Cd<sub>5</sub>Dy<sub>6</sub>Ru (space group Cmmm), (100) surface plane by ML-RPBE => E<sub>ad</sub> of N using RPBE -1.75 eV
Nb<sub>2</sub>O<sub>6</sub>Ru (space group Pbcn) by ML-HSE => ΔE<sub>f</sub> -2.30 eV/atom
Cu(111) on BaF2(111) (fluorite structure) by ML-r²SCAN+rVV10 (remark: this method failed a lab check) => interfacial cleavage energy 0.47 J/m²
LaRh(010) on a Ba<sub>4</sub>As<sub>2</sub>O(001) substrate by ML-r²SCAN+rVV10 with HSE06 band edges (remark: this method failed a lab check) => n-type barrier height -0.05 eV
Ba<sub>2</sub>OTe(001)/Li<sub>2</sub>Te(111) interface by ML-r²SCAN+rVV10 (remark: this method failed a lab check) => work of separation (WoS) 0.45 J/m²
O<sub>6</sub>Sr<sub>3</sub>Te (space group R-3), (10-11) surface plane by ML-r²SCAN+rVV10 => specific surface energy 1.21 J/m²
F<sub>4</sub>H<sub>4</sub>InN (space group I4<sub>1</sub>/a) by ML-HSE => estimated band gap 6.82 eV
AlCo<sub>2</sub>Pt (space group F-43m) by ML-r²SCAN => incompressibility 200 GPa
Si<sub>29.1</sub>Y<sub>5.3</sub>Mg<sub>3.4</sub>O<sub>47.2</sub>N<sub>14.9</sub> glass by ML-r²SCAN (remark: a learned potential made the glass) => estimated electronic band gap taking tail states into account 3.71 eV
CaCrO<sub>4</sub> (space group Cmcm), Ca and Cr on each other's sites, charge: 0 by ML-r²SCAN+U => formation energy of a close antisite pair 5.98 eV
BaRh2O4 (space group Fd-3m), O vacancy by ML-HSE (remark: further charges may be stable) => charge-state transition level (0/-) referenced to the VBM 1.72 eV
CaGa<sub>4</sub>La (space group P6/mmm) by ML-r²SCAN => estimated band gap 0.00 eV
Pt<sub>31</sub>S<sub>32</sub>Sn (space group Imm2), neutral vacant S site, S-rich by ML-r²SCAN => E<sub>form</sub> 2.86 eV
Al<sub>3</sub>SiTe<sub>2</sub> (space group R3m) by ML-r²SCAN+rVV10 (remark: without LO-TO splitting) => maximum zone-center phonon frequency (no LO-TO splitting) 477 cm⁻¹
monolayer WSi<sub>2</sub>N<sub>4</sub>/Cu(111) by ML-r²SCAN+rVV10 => work per unit area to rigidly separate the interface 0.45 J/m²
Li6Sm(BO3)3 (space group Immm), Br on O's site by ML-HSE (remark: further charges may be stable; 4f levels left out) => charge-state transition level (+/0) referenced to the VBM 4.79 eV